Throughout this document, values are a machine-learned model's estimates of what the named functional would produce, not calculations or measurements. Some random noise has been added.

The estimated HSE06 number for the binding energy Eb for neutral defects (positive if bound) of a substitutional Cl atom next to Nb at an interstitial site (Cl_{C}–Nbᵢ) in cubic diamond (C) is 4.0 eV.
Question: For Hf replacing In neighboring a vanadium interstitial in InP, what is the binding energy (positive if they attract) (between neutral defects) in estimated HSE06? Answer: 1.07 eV.
The estimated HSE06 number for the binding energy of the complex for neutral pair from neutral constituents (energy cost of separating the pair) of the complex formed by Al on a lattice site and Cl on a lattice site (AlC–ClC) in cubic diamond (C) is 6.5 eV.
The E$_{bind}$ (isolated defects minus complex) for neutral defects that estimated HSE06 assigns to a pair made of a Ni interstitial defect and a F interstitial defect (Ni$_{\mathrm{i}}$–F$_{\mathrm{i}}$) in cubic scandium(III) oxide is 3.6 eV.
The estimated HSE06 result for the complex binding energy for neutral defects (> 0 is attractive) of the (Sb$_\text{Zn}$ + Nb$_\text{i}$) complex in monoclinic IGZO (P2/m, No. 10, ordered mixed crystal) is 0.3 eV.
Applied to the Ta-Zr pair (Ta_i–Zr_W) in tungstenite (tungsten disulphide) (P63/mmc), estimated HSE06 gives the Eb (positive means attraction) for neutral pair from neutral constituents as 1.9 eV.
When Sc on Zn's site next to Si on Zn's site in ZnTe (F-43m) is treated with estimated HSE06, the binding energy (positive if they attract) (between neutral defects) is about 0.7 eV.
The predicted pair binding energy (neutral defects, energy cost of separating the pair) for a complex of the Zn self-interstitial and interstitial Pt in cubic ZnSe, using estimated HSE06, is about 1.1 eV.
Going by estimated HSE06, the binding energy (positive if they attract) (between neutral defects) for a pair made of lithium at the zinc position and molybdenum at an interstitial site (Li_Zn–Mo_i) in zinc blende ZnS (F-43m, no. 216) should be about 3.86 eV.
If estimated HSE06 is used for an oxygen monovacancy neighboring zirconium replacing tin in tetragonal OSn, the resulting binding energy (positive if they attract) (between neutral defects) is -0.62 eV.
The estimated HSE06 number for the Eb (positive = bound) for neutral defects of the Ni_Ti-Sc_i associate in antiferrodistortive strontium titanate is about 6.4 eV.
We report the estimated HSE06 binding energy (positive if they attract) (between neutral defects) for Hf(i)-Cr(Ti) in rutile (TiO2) as 2.5 eV.
As for the complex formed by gallium-site molybdenum and gallium-site sodium in cubic GaAs, the complex binding energy for neutral pair from neutral constituents (positive if bound) with estimated HSE06 comes out at about 1.1 eV.
